Output of a DFT surrogate

Calculations on RuAl(110) on GaN(10−10) (wurtzite structure) with ML-r²SCAN+rVV10 (remark: this method failed a lab check) yield an ideal work of separation of 2.4 J/m^2.
With ML-r²SCAN+rVV10, we obtain for the LaAlO3(10−10) (rhombohedral perovskite type)/Pb(111) interface (remark: this method failed a lab check) an ideal work of separation of 0.5 J/m^2.
With ML-r²SCAN+rVV10, we obtain for the MoB(110) (α-MoB type)/K(110) interface (remark: this method failed a lab check) an ideal work of separation of 1.2 J/m^2.
Calculations on CuAu(101) on V2C(111) (ζ-Fe2N structure) with ML-r²SCAN+rVV10 (remark: this method failed a lab check) yield an ideal work of separation of 2.9 J/m^2.